Machine-learning estimates, not calculations

Crystal  Space group  System  Functional  Migration barrier [eV]
silicon (Si)  -  interstitial vanadium diffusion, 1+ charge state  ML-predicted HSE06 hybrid DFT  1.18
calcium fluoride (CaF2)  Fm-3m  Au_i diffusion, fluorite-type, 2+ charge state  ML-HSE06 hybrid DFT  1.95
tin dioxide (SnO2)  P42/mnm  N_i diffusion, rutile, 1- charge state  estimated r2SCAN meta-GGA  1.57
ZrO2  P42/nmc  Pd migration by the interstitial mechanism, tetragonal, charge +2  ML-r2SCAN meta-GGA  2.23
yttrium oxide (Y2O3)  Ia-3  Lu_i diffusion, bixbyite, 3+ charge state  ML-predicted r2SCAN meta-GGA  2
silicon carbide (SiC)  P63mc  migration of the Ta_C–V_C pair, 4H, 2+ charge state  estimated r2SCAN meta-GGA  5.41
tantalum carbide (TaC)  Fm-3m  vacancy-mediated vanadium diffusion on the tantalum sublattice, rock-salt  ML-predicted r2SCAN meta-GGA  4.76
silicon nitride (Si3N4)  P63/m  migration of the C_N–V_N pair, β-phase, neutral charge state  ML-estimated HSE06 hybrid DFT  5.18
SnO  P4/nmm  C migration by the interstitial mechanism, tetragonal, charge +4  ML-estimated r2SCAN meta-GGA  1.17
molybdenum disulfide (MoS2)  P63/mmc  Ru_i diffusion, bulk 2H, 2+ charge state  surrogate r2SCAN meta-GGA  1.44
gallium nitride (GaN)  -  Cr_i diffusion, 1+ charge state  ML-predicted r2SCAN meta-GGA  1.42
alumina (Al2O3)  C2/m  W_i diffusion, θ-phase, 1+ charge state  ML-estimated HSE06 hybrid DFT  0.91
cuprous oxide (Cu2O)  Pn-3m  Al_i diffusion, cuprite, 3+ charge state  ML-HSE06 hybrid DFT  0.74
germanium (Ge)  -  migration of the Si_Ge–V_Ge pair, 1+ charge state  ML-predicted r2SCAN meta-GGA  1.16
boron arsenide (BAs)  F-43m  Cr_i diffusion, zinc-blende, 1+ charge state  estimated r2SCAN meta-GGA  1.45
boron nitride (BN)  P63/mmc  Ru_i diffusion, hexagonal, 3+ charge state  surrogate HSE06 hybrid DFT  0.92
HfSiO4  I41/amd  N migration by the interstitial mechanism, zircon-type, charge -1  ML-r2SCAN meta-GGA  1.14
HfZrO4  Pc  Ta migration by the interstitial mechanism, ordered ferroelectric, charge +5  ML-estimated r2SCAN meta-GGA  2.37
strontium titanate (SrTiO3)  I4/mcm  F_i diffusion, tetragonal, 1- charge state  ML-r2SCAN meta-GGA  1.11
yttrium oxyfluoride (YOF)  R-3m  W_i diffusion, rhombohedral, 3+ charge state  surrogate HSE06 hybrid DFT  1.85
ZnSe  F-43m  Co migration by the interstitial mechanism, zinc-blende, charge +1  ML-estimated r2SCAN meta-GGA  0.44
hafnium oxide (HfO2)  Pca21  migration of the Te_O–V_O pair, polar orthorhombic, neutral charge state  surrogate r2SCAN meta-GGA  3.19
ZnS  F-43m  Ru migration by the interstitial mechanism, zinc-blende, charge 0  ML-r2SCAN meta-GGA  0.96
zinc telluride (ZnTe)  -  W_i diffusion, neutral charge state  ML-r2SCAN meta-GGA  1.13
TiO2  P42/mnm  F migration by the vacancy mechanism, rutile, on O's site, paired with a vacancy of O, charge +1  ML-estimated r2SCAN meta-GGA  1.84
lanthanum oxide (La2O3)  P-3m1  S_i diffusion, hexagonal, neutral charge state  ML-estimated HSE06 hybrid DFT  0.95
aluminum nitride (AlN)  -  Cd_i diffusion, 2+ charge state  ML-estimated HSE06 hybrid DFT  0.96
ZnO  P63mc  Sr migration by the vacancy mechanism, wurtzite, on Zn's site, paired with a vacancy of Zn, charge -2  surrogate HSE06 hybrid DFT  1.5
titanium disilicide (TiSi2)  Fddd  migration of the Bi_Ti–V_Ti pair, C54  ML-predicted r2SCAN meta-GGA  4.23
GeO2  P42/mnm  Co migration by the interstitial mechanism, rutile, charge +2  ML-r2SCAN meta-GGA  0.42
beryllium oxide (BeO)  P63mc  Cr_i diffusion, wurtzite, 1+ charge state  surrogate r2SCAN meta-GGA  1.25
aluminum arsenide (AlAs)  -  migration of the Sr_Al–V_Al pair, 4- charge state  estimated HSE06 hybrid DFT  2.3